Neural-network predictions for known or invented materials

Q: What does ML-r²SCAN give for Na8PtO6 (P63cm)?
A: The Tr(κ_L)/3 of the isotopically pure material at 300 K (BTE, r2SCAN functional) is 2.78 W/m·K.

Task: estimate the ML-HSEsol result for orthorhombic Cu1 Hg4 Lu1 Mg2 S8 (Cmc2_1).
Answer: static dielectric constant κ 12.8

Q: What does ML-r²SCAN+U give for orthorhombic Ca2 Cr1 Hf1 O6 (Cmc2_1)?
A: The G-modulus is 66 GPa.

Task: estimate the ML-r²SCAN result for orthorhombic Ag5 Pt1 Sc6 (Immm).
Answer: plasma frequency 4.26 eV